Rough figures, taken from calculations and perturbed at random

SiC in F-43m, P migration by the interstitial mechanism, 3C, charge +1, unpaired electrons: 2
functional: approximate r²SCAN
remark: If the spin changes on the way, to 0 unpaired electrons, the barrier in HSE06 could be as low as 2.20 eV
migration barrier (in all three dimensions): 2.67 eV

TeZn, migration of the silver interstitial, singly positive
functional: approximate HSE
migration barrier (in all three dimensions): 0.43 eV